Within ML-r2SCAN, the interface between ErBi and InAs(110) is found to have an areal energy density of the interface of -0.30 J m-2.
Ni3Sn4 on Si(001), with segregated Ir was studied in ML-r2SCAN, where its areal energy density of the interface equals 0.50 J m-2.
Within ML-r2SCAN, Ni3Si on AlP(110) is found to have an areal energy density of the interface of 1.19 J m-2.
Zr2Rh on InGaAs2(001) was studied in ML-r2SCAN, where its areal energy density of the interface equals -0.48 J m-2.
the interface between IrSn₂ and diamond(110) was studied in ML-r2SCAN, where its areal energy density of the interface equals 4.47 J m-2.
Within ML-r2SCAN, the interface between VSi₂ and ZnSe(001) is found to have an areal energy density of the interface of 1.66 J m-2.
La2Sb on diamond(001) was studied in ML-r2SCAN, where its areal energy density of the interface equals 3.37 J m-2.
Within ML-r2SCAN, the interface between LaCu₂ and GaP(110) is found to have an areal energy density of the interface of -1.05 J m-2.
NiAs2 on ZnS(110) was studied in ML-r2SCAN, where its areal energy density of the interface equals 1.22 J m-2.
Within ML-r2SCAN, PtSn2 on ZnSe(001) is found to have an areal energy density of the interface of 0.79 J m-2.
Within ML-r2SCAN, HfRh3 on O-terminated diamond(001) is found to have an areal energy density of the interface of -2.69 J m-2.
CoGa3 on GaP(001) was studied in ML-r2SCAN, where its areal energy density of the interface equals 0.95 J m-2.
Within ML-r2SCAN, YPt3 on Ga2AsSb(110) is found to have an areal energy density of the interface of 0.08 J m-2.
the interface between ScGe and ZnO(101̄0) was studied in ML-r2SCAN, where its areal energy density of the interface equals -3.52 J m-2.
Within ML-r2SCAN, the interface between ZrZn₂ and Si(100), with interfacial Sn is found to have an areal energy density of the interface of 0.47 J m-2.
the interface between Er₃Si₅ and CdTe(001) was studied in ML-r2SCAN, where its areal energy density of the interface equals -0.01 J m-2.